Formula, Symmetry, System, Method, Remark, Result
ZnBaPdCu, F-43m, -, ML-r2SCAN meta-GGA, -, reflectance (λ = 450 nm) 43.6 %
SrSeO3 (strontium selenite), P21/m, nitrogen atom occupying an oxygen lattice site, ML-r2SCAN with HSE06 band edges, further charges may be stable, (-/0) defect level below the bottom of the conduction band 3.09 eV
InSn2Te3, P-3m1, -, ML-r2SCAN meta-GGA, -, maximum Drude plasma frequency 3.86 eV
Fe2NiSi, Fm-3m, -, ML-r2SCAN meta-GGA, -, "optical dielectric constant (real part, 633 nm) 1.2"
Zn4SeS3, R3m, -, ML-GW (G0W0@r2SCAN), -, predicted minimum direct band gap 3.14 eV
MnZrO4, C2/m, at 300 K, ML-r2SCAN+rVV10, -, lattice thermal conductivity 12.7 W/(m K)
K2Ba4Ag2Au21, P21/m, -, ML-r2SCAN+rVV10, -, density of states at the Fermi level 0.251 per eV per atom
FrCuVAs6O18, P1, -, ML-r2SCAN+U shifted to the HSE06 gap, -, long-wavelength birefringence 0.053
La6GaSb2, P-62m, -, ML-r2SCAN+rVV10, -, maximum Drude plasma frequency 2.14 eV
Mn3NiPt4, P4/mmm, -, ML-r2SCAN meta-GGA, -, spin polarization of the current 33 %
Li6WN4, P42/nmc, -, ML-r2SCAN meta-GGA, -, predicted minimum vertical band gap in the presence of SOC 3.71 eV
Bi2Se2Te, C2/m, boron interstitial, "ML-r2SCAN+rVV10, against HSE06's band edges", -, depth of the defect's deepest level from the nearer band edge 0.185 eV
SrLiN, Pnma, -, ML-r2SCAN meta-GGA, -, predicted a_V (lowest direct gap) -4.03 eV
C22H26Cl2P6Pd, P-1, -, ML-r2SCAN+rVV10, -, effective hole mass for density of states calculations 9.8 m_e
Bi6SeO12, R-3, -, ML-r2SCAN+rVV10, -, E 52 GPa
HfNCl (hafnium chloronitride), Pmmn, -, ML-r2SCAN+rVV10, -, first moment of the normalized phonon density of states 301 cm⁻¹